{"formula": "V2C on ZnO(10-10)", "xc": "ML-r2SCAN with HSE06 band edges", "remark": "this method failed a lab check", "n-type Schottky barrier [eV]": -0.11}
{"formula": "Er3Si5 on O-terminated diamond(110)", "xc": "ML-r2SCAN with HSE06 band edges", "remark": "this method failed a lab check; 4f levels left out", "n-type Schottky barrier [eV]": 2.73}
{"formula": "MoP/ZnO (101̄0) stack", "xc": "ML-r2SCAN with HSE06 band edges", "remark": "this method failed a lab check", "n-type Schottky barrier [eV]": -0.05}
{"formula": "ZrNi₂Ga/ZnO (0001̄) stack", "xc": "ML-r2SCAN with HSE06 band edges", "remark": "this method failed a lab check", "n-type Schottky barrier [eV]": 0.10}
{"formula": "LaS/6H-SiC (0001) stack", "xc": "ML-r2SCAN with HSE06 band edges", "remark": "this method failed a lab check", "n-type Schottky barrier [eV]": 0.68}
{"formula": "PdGe on c-BN(110)", "xc": "ML-r2SCAN with HSE06 band edges", "remark": "this method failed a lab check", "n-type Schottky barrier [eV]": 2.52}
{"formula": "V₂AlC/3C-SiC (100) stack", "xc": "ML-r2SCAN with HSE06 band edges", "remark": "this method failed a lab check", "n-type Schottky barrier [eV]": 0.30}
{"formula": "Yb on AlGaN2(10-10)", "xc": "ML-r2SCAN with HSE06 band edges", "remark": "this method failed a lab check", "n-type Schottky barrier [eV]": 1.87}
{"formula": "FeB₄/Cd₂SeTe (001) stack", "xc": "ML-r2SCAN with HSE06 band edges", "remark": "this method failed a lab check", "n-type Schottky barrier [eV]": 0.01}
{"formula": "HfSi₂/Ga₂AsP (110) stack", "xc": "ML-r2SCAN with HSE06 band edges", "remark": "this method failed a lab check", "n-type Schottky barrier [eV]": 1.03}
{"formula": "Ti₂Cu₃/CdS (101̄0) stack", "xc": "ML-r2SCAN with HSE06 band edges", "remark": "this method failed a lab check", "n-type Schottky barrier [eV]": 0.11}
{"formula": "NbIr₃/AlN (0001̄) stack", "xc": "ML-r2SCAN with HSE06 band edges", "remark": "this method failed a lab check", "n-type Schottky barrier [eV]": 2.42}